Task: estimate the ML-r2SCAN result for TaScCSb in P-6m2.
Answer: electronic density of states at the Fermi level N(E_F) 0.552 per eV per atom

Q: What does ML-r2SCAN give for rhombohedral Sc4PtAgIr2 in R-3m?
A: The electronic density of states at the Fermi level N(E_F) is 0.459 per eV per atom.

Task: estimate the ML-r2SCAN result for tetragonal ZnAl8 in I4/mmm.
Answer: electronic density of states at the Fermi level N(E_F) 0.346 per eV per atom

Q: What does ML-r2SCAN give for orthorhombic Cu20Ni24Ir3Rh in Cmmm?
A: The electronic density of states at the Fermi level N(E_F) is 0.81 per eV per atom.

Task: estimate the ML-r2SCAN result for monoclinic Ca15Zn24Ag9Hg4 in Cm.
Answer: electronic density of states at the Fermi level N(E_F) 0.435 per eV per atom

Task: estimate the ML-r2SCAN result for tetragonal Ti3RuCu2 in P4/mmm.
Answer: electronic density of states at the Fermi level N(E_F) 0.72 per eV per atom

Task: estimate the ML-r2SCAN result for Sr3CaPt2O9 in P4/mmm.
Answer: electronic density of states at the Fermi level N(E_F) 0.453 per eV per atom

Task: estimate the ML-r2SCAN result for Ba2Pd5Pt5 in Pmmm.
Answer: electronic density of states at the Fermi level N(E_F) 0.689 per eV per atom

Q: What does ML-r2SCAN give for BaPd8O16 in Pc?
A: The electronic density of states at the Fermi level N(E_F) is 0.229 per eV per atom.

Task: estimate the ML-r2SCAN result for orthorhombic YSi3In12 in Cmm2.
Answer: electronic density of states at the Fermi level N(E_F) 0.396 per eV per atom

Task: estimate the ML-r2SCAN result for hexagonal Ti2TaB6 in P6/mmm.
Answer: electronic density of states at the Fermi level N(E_F) 0.226 per eV per atom

Task: estimate the ML-r2SCAN result for Zr6Sc6Ge2Sb5 in P21/m.
Answer: electronic density of states at the Fermi level N(E_F) 0.614 per eV per atom

Task: estimate the ML-r2SCAN result for tetragonal ZnRu2Si2 in I4/mmm.
Answer: electronic density of states at the Fermi level N(E_F) 0.217 per eV per atom

Task: estimate the ML-r2SCAN result for orthorhombic V3N in Pmmn.
Answer: electronic density of states at the Fermi level N(E_F) 0.536 per eV per atom

Q: What does ML-r2SCAN give for tetragonal MgMn2AlGe2 in P4mm?
A: The electronic density of states at the Fermi level N(E_F) is 0.347 per eV per atom.

Q: What does ML-r2SCAN give for Sr8Mg2Sn in C2/m?
A: The electronic density of states at the Fermi level N(E_F) is 0.708 per eV per atom.

Task: estimate the ML-r2SCAN result for Al3BPd22Au9 in C2/m.
Answer: electronic density of states at the Fermi level N(E_F) 0.360 per eV per atom

Q: What does ML-r2SCAN give for monoclinic Hf4Mn2Y5 in P2/m?
A: The electronic density of states at the Fermi level N(E_F) is 0.89 per eV per atom.

Q: What does ML-r2SCAN give for tetragonal BaPt2AlGe in P4/nmm?
A: The electronic density of states at the Fermi level N(E_F) is 0.637 per eV per atom.

Task: estimate the ML-r2SCAN result for tetragonal Sr2PdAl4Mn3 in P-4m2.
Answer: electronic density of states at the Fermi level N(E_F) 0.467 per eV per atom

Q: What does ML-r2SCAN give for tetragonal HfMnVPd in I-4m2?
A: The electronic density of states at the Fermi level N(E_F) is 0.652 per eV per atom.

Q: What does ML-r2SCAN give for YbRhMn4 in Pmma?
A: The electronic density of states at the Fermi level N(E_F) is 0.78 per eV per atom.

Task: estimate the ML-r2SCAN result for monoclinic Dy4Al2Ga3Ag in Pm.
Answer: electronic density of states at the Fermi level N(E_F) 0.452 per eV per atom

Q: What does ML-r2SCAN give for Ca2MgGe4Ir4 in P-4m2?
A: The electronic density of states at the Fermi level N(E_F) is 0.448 per eV per atom.

Task: estimate the ML-r2SCAN result for orthorhombic Zr4Ni3Ir in Pmm2.
Answer: electronic density of states at the Fermi level N(E_F) 0.685 per eV per atom

Task: estimate the ML-r2SCAN result for hexagonal SrPd4Al6 in P-6m2.
Answer: electronic density of states at the Fermi level N(E_F) 0.334 per eV per atom

Task: estimate the ML-r2SCAN result for orthorhombic La2In3Pd12Au28 in Cmmm.
Answer: electronic density of states at the Fermi level N(E_F) 0.291 per eV per atom

Task: estimate the ML-r2SCAN result for tetragonal BaRu2Al2B in P4/mmm.
Answer: electronic density of states at the Fermi level N(E_F) 0.412 per eV per atom

Task: estimate the ML-r2SCAN result for cubic Co2InSi in Pm-3m.
Answer: electronic density of states at the Fermi level N(E_F) 0.281 per eV per atom

Task: estimate the ML-r2SCAN result for tetragonal LaMgHf2 in P4mm.
Answer: electronic density of states at the Fermi level N(E_F) 0.92 per eV per atom

Q: What does ML-r2SCAN give for orthorhombic ScNbB4 in Immm?
A: The electronic density of states at the Fermi level N(E_F) is 0.126 per eV per atom.

Q: What does ML-r2SCAN give for tetragonal As3Ag in P4/nmm?
A: The electronic density of states at the Fermi level N(E_F) is 0.292 per eV per atom.